Q: What does an ML model of a dielectric-dependent hybrid+SOC give for Ca0.5Pb0.5SnO3/SrGeO3 on KTa0.5Nb0.5O3(001) (remark: this method failed a lab check)?
A: The band offset VBM(Ca0.5Pb0.5SnO3) − VBM(SrGeO3) is 0.58 eV.

Task: estimate the ML model of a dielectric-dependent hybrid+SOC result for the β-Al0.75In0.5Ga0.75O3–β-(Al0.375Ga0.625)2O3 heterointerface, (001) orientation, at the in-plane lattice constant of β-Al1.25Ga0.75O3 (remark: this method failed a lab check).
Answer: band offset VBM(β-Al0.75In0.5Ga0.75O3) − VBM(β-Al0.75Ga1.25O3) 0.28 eV

Task: estimate the ML model of a dielectric-dependent hybrid+SOC result for β-In0.5Ga1.5O3/β-AlIn0.5Ga0.5O3 on β-Ga2O3(−201) (remark: this method failed a lab check).
Answer: band offset VBM(β-In0.5Ga1.5O3) − VBM(β-AlIn0.5Ga0.5O3) 0.11 eV

Task: estimate the ML model of a dielectric-dependent hybrid+SOC result for the β-(Al0.125Ga0.875)2O3–β-Al0.5In0.5GaO3 heterointerface, (010) orientation, at the in-plane lattice constant of β-AlGaO3 (remark: this method failed a lab check).
Answer: band offset VBM(β-Al0.25Ga1.75O3) − VBM(β-Al0.5In0.5GaO3) -0.25 eV

Q: What does an ML model of a dielectric-dependent hybrid+SOC give for the Ba0.5Pb0.5Hf0.25Ge0.75O3–PbHf0.5Ti0.5O3 heterointerface, (001) orientation, at the in-plane lattice constant of AgNbO3 (remark: this method failed a lab check)?
A: The band offset VBM(Ba0.5Pb0.5Hf0.25Ge0.75O3) − VBM(PbHf0.5Ti0.5O3) is -0.55 eV.

Q: What does an ML model of a dielectric-dependent hybrid+SOC give for SrHfO3/AgNbO3 on CaHfO3(001) (remark: this method failed a lab check)?
A: The band offset VBM(SrHfO3) − VBM(AgNbO3) is -1.29 eV.

Task: estimate the ML model of a dielectric-dependent hybrid+SOC result for the KTaO3–SrZrO3 heterointerface, (001) orientation, at the in-plane lattice constant of Ba0.5Pb0.5ZrO3 (remark: this method failed a lab check).
Answer: band offset VBM(KTaO3) − VBM(SrZrO3) 0.58 eV

Q: What does an ML model of a dielectric-dependent hybrid+SOC give for the β-(In0.25Ga0.75)2O3–β-(Al0.75Ga0.25)2O3 heterointerface, (010) orientation, at the in-plane lattice constant of β-Al0.5Ga1.5O3 (remark: this method failed a lab check)?
A: The band offset VBM(β-In0.5Ga1.5O3) − VBM(β-Al1.5Ga0.5O3) is 0.22 eV.